Surrogate-model predictions for known or invented materials (not simulated directly):

ML-DFT (r2SCAN) run on orthorhombic RhCoTa (Pnma, no. 62) finished: bulk modulus = 231 GPa
ML-r2SCAN with HSE06 band edges run on rhombohedral Sn₂Na₃ClF₆ (R3̄c, no. 167), Al on the Sn site (Al_Sn) (remark: further charges may be stable) finished: acceptor ionization energy (0/-) = 3.49 eV
ML-r2SCAN+rVV10 run on Sn(100) on Li2O(111) (antifluorite structure) (remark: this method failed a lab check) finished: interfacial work of separation = 0.39 J/m²
ML-r2SCAN with HSE06 band edges run on AuGa₂/Ga₂AsP (110) interface (remark: this method failed a lab check) finished: electron barrier height = 1.28 eV
ML-DFT (PBEsol) run on orthorhombic Sn₇Cu₈PdHo₈ (Fmm2, no. 42) (remark: 4f levels left out) finished: estimated band gap Eg = 0.00 eV
ML-r2SCAN+rVV10 run on orthorhombic TiCuBiO₄ (Cmme, no. 67) finished: formation energy = -1.97 eV/atom
ML-DFT (r2SCAN) run on tetragonal CdCa₄S₅ (I4̄m2, no. 119) finished: shear modulus μ = 12.6 GPa
ML-r2SCAN with HSE06 band edges run on RbZn2(BO3)Cl2 (R32), Se on Cl's site, in the growth that favours it most (remark: further charges may be stable) finished: formation energy with the Fermi level at midgap = 1.87 eV
an ML model of a dielectric-dependent hybrid + SOC run on Sr0.5Pb0.5ZrO3/Ba0.5Sr0.5Zr0.25Hf0.75O3 on LaScO3(001) (remark: this method failed a lab check) finished: Ec(Ba₀.₅Sr₀.₅Zr₀.₂₅Hf₀.₇₅O₃) - Ec(Sr₀.₅Pb₀.₅ZrO₃) = 0.34 eV
ML-r2SCAN+rVV10 run on Sn (100)/LaInO₃ (100) interface (remark: this method failed a lab check) finished: interfacial work of separation = 0.98 J/m²
ML-r2SCAN+D3 run on melt-quenched amorphous Ta₁₂Ga₁₁Te₇₇ (at.%) (remark: a learned potential made the glass) finished: formation energy per atom = -0.14 eV/atom
ML-DFT (r2SCAN) run on HoGa4Hg2P2N9 (R3) finished: shear modulus μ = 72 GPa
ML-DFT (r2SCAN) run on (403̄) monoclinic Pd₃SrP surface (Cm, no. 8) finished: specific surface energy = 1.04 J/m²
ML-r2SCAN with HSE06 band edges run on orthorhombic TaCsB₂O₆ (Pmn2₁, no. 31), vanadium on the Ta site, growth conditions giving the lowest defect formation energy (remark: further charges may be stable) finished: formation energy with the Fermi level at midgap = 0.95 eV
ML-r2SCAN+rVV10 run on Cu3Au(111) on Ta-ended Ta2N(0001) (ε-Fe2N structure) (remark: this method failed a lab check) finished: interfacial work of separation = 4.28 J/m²
ML-r2SCAN+rVV10 with HSE06 band edges run on Cr (110)/rutile-type GeO₂ (100) interface finished: electron barrier height = 0.19 eV
ML-DFT (r2SCAN) run on (113̄) monoclinic SnZnCu₂Te₃S surface (Cm, no. 8) finished: Ead of H using r²SCAN = -0.02 eV
ML-r2SCAN+rVV10 run on (011) orthorhombic Y₂Se₃ surface (Immm, no. 71) finished: ionisation energy = 6.03 eV
ML-r2SCAN+rVV10 with HSE06 band edges run on cubic CdSe (110) deposited on tetragonal HgCdTe₂ (100) [zincblende (110)] finished: Ev(CdSe) - Ev(HgCdTe₂) = -0.72 eV
ML-r2SCAN on a learned potential's paths run on AlSiTe3 (R-3), Al migration by the interstitial mechanism, charge: 1, path: the easiest finished: migration energy barrier = 0.91 eV
ML-r2SCAN+rVV10 run on melt-quenched amorphous Ge₉As₁₅Se₇₆ (at.%) (remark: a learned potential made the glass) finished: modulus of elasticity in tension = 13.2 GPa
ML-DFT (r2SCAN) run on (101̄4) rhombohedral Al₃Er₂N₅ surface (R3̄m, no. 166) finished: specific surface energy = 1.15 J/m²
ML-r2SCAN+rVV10 run on rhombohedral Al₄CdP₄Se (R3m, no. 160) finished: formation energy = -0.71 eV/atom
ML-hybrid DFT (HSE06) run on hexagonal Mg₂Sr₂Sb₂O (P6₃/mmc, no. 194) finished: ε_inf = 7.53